Properties predicted by machine learning for materials that may not exist:

crystal & functional & remark & electron barrier [eV] \\
\hline
RhTe(10-10) on a Te$_{2}$O$_{5}$(001) substrate & ML-r2SCAN+rVV10 with HSE06 band edges & this method failed a lab check & 0.51 \\